According to ML-r²SCAN, a (101)-oriented surface of NbO(AsO4) in Pnma, no. 62 has an ionisation energy of 7.98 eV. At the ML model of the study of a defect (r2SCAN, against HSE06's band edges) level, Na at an interstitial site in MgZn7O8 in Cm, no. 8 (remark: further charges may be stable) shows a ΔEf of the defect at midgap under optimal growth conditions for its formation of 0.75 eV. According to ML-r²SCAN, Y14N9In5 in R-3m, no. 166 has an estimated E_gap of 0.00 eV. According to ML-r²SCAN, BaMn2OS2 in Imm2 has a K0 of 58 GPa. At the ML model of a dielectric-dependent hybrid+SOC level, the Ba0.5Ca0.5ZrO3–La0.5Bi0.5In0.5Y0.5O3 heterointerface, strained to Ba0.5Pb0.5SnO3 (001) (remark: this method failed a lab check) shows a conduction band offset ΔEc (positive if lower in the first layer) of -0.18 eV. According to ML-PBEsol+U, MgMnF5 in P21/c, no. 14 has a static dielectric constant κ of 6.11. According to ML-r2SCAN+rVV10, Al4As2Se3 in Cm, no. 8 has a hole effective mass mh* of 0.85 m₀. At the ML model of a dielectric-dependent hybrid+SOC level, β-Ga2O3/β-AlIn0.25Ga0.75O3 on β-In0.25Ga1.75O3(−201) (remark: this method failed a lab check) shows a conduction band offset ΔEc (positive if lower in the first layer) of 0.66 eV. According to ML-r²SCAN, CaPdO3 in Cmmm, no. 65 has a formation energy from the elements of -1.62 eV/atom. At the ML-r2SCAN+U level, CaNiSn2O6 in P42/nmc, no. 137 shows a hole effective mass mh* of 4.1 m₀. According to ML-HSE06+SOC, the In0.875Ga0.125As0.3125P0.6875–Al0.8125In0.1875As0.8125P0.1875 heterointerface, strained to Ge (110) (remark: this method failed a lab check) has a valence band offset ΔEv (positive if lower in the second layer) of 0.40 eV. According to ML-r2SCAN+rVV10, amorphous Zn37Sn8.7O54.3 (remark: a learned potential made the glass) has an E of 102 GPa.